Estimates from a network trained on simulations for possibly hypothetical materials (not simulated directly)

crystal & symmetry & system & method & remark & result \\
\hline
amorphous Si71Mg25Al4 oxide & - & - & ML-r²SCAN & a learned potential made the glass & predicted gap with tail states 4.45 eV \\
orthorhombic ordered BeSe$_{0.5}$S$_{0.5}$ & Pmn2$_{1}$, orthorhombic & - & ML-HSE06 with spin-orbit coupling where it matters, averaged at 300 K, over all directions & - & mean hole mass in HSE06 0.58 mₑ \\
glassy Si$_{0.59}$Sc$_{0.28}$Al$_{0.13}$O$_{x}$ & - & - & ML-r²SCAN & a learned potential made the glass & formation energy -3.13 eV/atom \\
monoclinic GaIn$_{2}$PbP$_{4}$ & C2, monoclinic & (0 0 1)-oriented surface & ML-r²SCAN+rVV10 & - & surface energy 0.69 J/m2 \\
rhombohedral CdGaPS & R3m, rhombohedral & C incorporated on the P sublattice & ML-r²SCAN with HSE06 band edges & further charges may be stable & transition level above valence band (0/-1) 0.07 eV \\
tetragonal In$_{2}$Ge$_{2}$Te$_{3}$Pd$_{7}$Au$_{4}$ & P4/mmm, tetragonal & - & ML-r²SCAN & - & bulk modulus 99 GPa \\
monolayer SnSe on Mg(0001) & - & - & ML-r²SCAN+rVV10 & - & unrelaxed work of separation 0.66 J/m² \\
Rh alloyed with K (T = 800 K) & - & - & ML-r²SCAN & - & free energy of segregation to grain boundaries -1.70 eV \\